ML estimates for known or invented materials:

Calculations on a-Ga2Zr2O7 on a 4H-SiC substrate with ML-r2SCAN with hybrid band edges (remark: a learned potential made the glass; this method failed a lab check) yield an electron barrier of 0.22 eV.

Calculations on a-Er0.6Si0.4O1.7 on a 1L-MoS2 substrate with ML-r2SCAN with hybrid band edges (remark: a learned potential made the glass; this method failed a lab check; 4f levels left out) yield an electron barrier of 3.09 eV.

Calculations on amorphous Al0.8Nb0.2O1.7 on SiGe with ML-r2SCAN with hybrid band edges (remark: a learned potential made the glass; this method failed a lab check) yield an electron barrier of 1.37 eV.

Calculations on a-NdScO3 on a 4H-SiC substrate with ML-r2SCAN with hybrid band edges (remark: a learned potential made the glass; this method failed a lab check; 4f levels left out) yield an electron barrier of 0.19 eV.

With ML-r2SCAN with hybrid band edges, we obtain for a-Al0.6In0.4O1.29N0.14 on a 1L-MoTe2 substrate (remark: a learned potential made the glass; this method failed a lab check) an electron barrier of -0.12 eV.

With ML-r2SCAN with hybrid band edges, we obtain for a-Si0.8Zr0.2O2 on a 1L-WS2 substrate (remark: a learned potential made the glass; this method failed a lab check) an electron barrier of 2.41 eV.

With ML-r2SCAN with hybrid band edges, we obtain for a-Al0.6Lu0.4O1.29N0.14 on a 1L-WS2 substrate (remark: a learned potential made the glass; this method failed a lab check) an electron barrier of 2.33 eV.

Calculations on a-Al0.5Si0.5O0.7N0.7 on a 1L-WSe2 substrate with ML-r2SCAN with hybrid band edges (remark: a learned potential made the glass; this method failed a lab check) yield an electron barrier of 1.37 eV.

With ML-r2SCAN with hybrid band edges, we obtain for a-CaSrO2 on a 1L-MoS2 substrate (remark: a learned potential made the glass; this method failed a lab check) an electron barrier of 2.98 eV.

Calculations on a-Al0.6Hf0.4O1.24N0.31 on a 1L-WS2 substrate with ML-r2SCAN with hybrid band edges (remark: a learned potential made the glass; this method failed a lab check) yield an electron barrier of 1.73 eV.

Calculations on a-Ti0.7Ta0.3O2.15 on a GaN substrate with ML-r2SCAN with hybrid band edges (remark: a learned potential made the glass; this method failed a lab check) yield an electron barrier of 0.80 eV.

Calculations on a-Zr0.7Zn0.3O1.7 on a 1L-WS2 substrate with ML-r2SCAN with hybrid band edges (remark: a learned potential made the glass; this method failed a lab check) yield an electron barrier of 1.66 eV.

Calculations on a-Si0.9Ta0.1O1.9 on a GaN substrate with ML-r2SCAN with hybrid band edges (remark: a learned potential made the glass; this method failed a lab check) yield an electron barrier of 3.41 eV.

With ML-r2SCAN with hybrid band edges, we obtain for amorphous Lu0.7Al0.3O1.5 on GaP (remark: a learned potential made the glass; this method failed a lab check) an electron barrier of 1.48 eV.

With ML-r2SCAN with hybrid band edges, we obtain for a-Zr0.6La0.4O1.8 on an InGaAs2 substrate (remark: a learned potential made the glass; this method failed a lab check) an electron barrier of 2.63 eV.

With ML-r2SCAN with hybrid band edges, we obtain for a-Si0.6La0.4O1.8 on a Si3Ge substrate (remark: a learned potential made the glass; this method failed a lab check) an electron barrier of 2.79 eV.

Calculations on a-Mg0.8In0.2O1.1 on a Si substrate with ML-r2SCAN with hybrid band edges (remark: a learned potential made the glass; this method failed a lab check) yield an electron barrier of 0.17 eV.

Calculations on a-Nb0.8Zr0.2O2.4 on a 4H-SiC substrate with ML-r2SCAN with hybrid band edges (remark: a learned potential made the glass; this method failed a lab check) yield an electron barrier of -0.16 eV.

Calculations on amorphous Si0.9Al0.1O1.95 on InGaAs2 with ML-r2SCAN with hybrid band edges (remark: a learned potential made the glass; this method failed a lab check) yield an electron barrier of 4.66 eV.

Calculations on a-ScYO3 on an AlGaAs2 substrate with ML-r2SCAN with hybrid band edges (remark: a learned potential made the glass; this method failed a lab check) yield an electron barrier of 1.28 eV.

Calculations on amorphous Sc0.6Si0.4O1.7 on 4H-SiC with ML-r2SCAN with hybrid band edges (remark: a learned potential made the glass; this method failed a lab check) yield an electron barrier of 1.55 eV.

Calculations on amorphous Si0.7Zn0.3O1.7 on Ge with ML-r2SCAN with hybrid band edges (remark: a learned potential made the glass; this method failed a lab check) yield an electron barrier of 3.05 eV.

With ML-r2SCAN with hybrid band edges, we obtain for a-Si0.9Hf0.1O2 on a GaAs substrate (remark: a learned potential made the glass; this method failed a lab check) an electron barrier of 3.82 eV.

With ML-r2SCAN with hybrid band edges, we obtain for a-Ge0.9Ga0.1O1.95 on a SiGe3 substrate (remark: a learned potential made the glass; this method failed a lab check) an electron barrier of 0.97 eV.

Calculations on a-AlSiO3 on a SiGe substrate with ML-r2SCAN with hybrid band edges (remark: a learned potential made the glass; this method failed a lab check) yield an electron barrier of 2.89 eV.

With ML-r2SCAN with hybrid band edges, we obtain for amorphous Sc0.7Ga0.3O1.5 on InAs (remark: a learned potential made the glass; this method failed a lab check) an electron barrier of 3.00 eV.

Calculations on a-Hf0.9La0.1O1.95 on a 3C-SiC substrate with ML-r2SCAN with hybrid band edges (remark: a learned potential made the glass; this method failed a lab check) yield an electron barrier of 2.54 eV.

With ML-r2SCAN with hybrid band edges, we obtain for a-Ca0.7Al0.3O1.15 on a GaN substrate (remark: a learned potential made the glass; this method failed a lab check) an electron barrier of 1.54 eV.

With ML-r2SCAN with hybrid band edges, we obtain for a-Hf0.6Y0.4O1.54N0.17 on a Si substrate (remark: a learned potential made the glass; this method failed a lab check) an electron barrier of 1.49 eV.

With ML-r2SCAN with hybrid band edges, we obtain for amorphous In0.8Hf0.2O1.6 on 4H-SiC (remark: a learned potential made the glass; this method failed a lab check) an electron barrier of -1.85 eV.

With ML-r2SCAN with hybrid band edges, we obtain for a-Be0.8Ba0.2O on a Ge substrate (remark: a learned potential made the glass; this method failed a lab check) an electron barrier of 3.30 eV.

Calculations on a-Sc0.7Ge0.3O1.65 on a GaN substrate with ML-r2SCAN with hybrid band edges (remark: a learned potential made the glass; this method failed a lab check) yield an electron barrier of 1.74 eV.